Neural-network predictions for real and hypothetical materials (not first-principles results).

amorphous Ba38In29Ag9Se24 by ML-r2SCAN+rVV10 (remark: a learned potential made the glass) => energy of formation -0.95 eV atom⁻¹
BZr₂SiY₂ [P4̄m2] by ML-r²SCAN => K_0 87 GPa